Estimated by a model fitted to DFT

Within surrogate DFT (r2SCAN), Pt migration by the interstitial mechanism in InP (F-43m) (zinc-blende, charge +2) is found to have a migration barrier of 1.09 eV. Interstitial Sc diffusion in α-quartz SiO₂ (P3₂21) (3+ charge state) was studied in ML-hybrid DFT (HSE06), where its migration barrier equals 0.47 eV. Migration of the As_C–V_C pair in 3C-SiC (F-43m) (1- charge state) was studied in ML-estimated hybrid DFT (HSE06), where its migration barrier equals 4.32 eV. Within ML-hybrid DFT (HSE06), interstitial P diffusion in zircon-type HfSiO₄ (I4₁/amd) (3+ charge state) is found to have a migration barrier of 1.62 eV. Interstitial Si diffusion in corundum Al₂O₃ (R-3c) (2- charge state) was studied in estimated hybrid DFT (HSE06), where its migration barrier equals 1.94 eV. Within ML-DFT (r2SCAN), migration of the In_Zn–V_Zn pair in zinc-blende ZnSe (F-43m) (1- charge state) is found to have a migration barrier of 1.54 eV. Within estimated DFT (r2SCAN), interstitial vanadium diffusion in zinc-blende AlAs (F-43m) (2+ charge state) is found to have a migration barrier of 1.64 eV. Within estimated DFT (r2SCAN), Nb migration by the interstitial mechanism in Cu2O (Pn-3m) (cuprite, charge +5) is found to have a migration barrier of 1.23 eV. Vacancy-mediated vanadium diffusion on the Ge sublattice in diamond-cubic Ge (Fd-3m) (neutral charge state) was studied in surrogate hybrid DFT (HSE06), where its migration barrier equals 1.44 eV. Within ML-DFT (r2SCAN), interstitial vanadium diffusion in bixbyite Sc₂O₃ (Ia-3) (2+ charge state) is found to have a migration barrier of 2.33 eV. Within estimated DFT (r2SCAN), migration of the Zr_C–V_C pair in diamond-cubic C (Fd-3m) (neutral charge state) is found to have a migration barrier of 9.6 eV. Within ML-hybrid DFT (HSE06), As migration by the vacancy mechanism in HfO2 (Pca21) (polar orthorhombic, on O's site, paired with a vacancy of O, charge -1) is found to have a migration barrier of 3.08 eV. Migration of the Cl_O–V_O pair in rock-salt MgO (Fm-3m) (3+ charge state) was studied in surrogate DFT (r2SCAN), where its migration barrier equals 2.44 eV. Sc migration by the vacancy mechanism in GaSb (F-43m) (zinc-blende, on Ga's site, paired with a vacancy of Ga, charge +1) was studied in estimated DFT (r2SCAN), where its migration barrier equals 1.75 eV. Within surrogate hybrid DFT (HSE06), migration of the Ti_Y–V_Y pair in rhombohedral YOF (R-3m) (2- charge state) is found to have a migration barrier of 3.06 eV. Pd migration by the vacancy mechanism in ZrN (Fm-3m) (rock-salt, on N's site, paired with a vacancy of N) was studied in ML-predicted DFT (r2SCAN), where its migration barrier equals 4.09 eV.